# Machine-learning estimates for possibly hypothetical materials (not first-principles results)

Mn4NiCu2Ga in R-3m / ML-r2SCAN / longitudinal wave speed cL: 5.0 km s⁻¹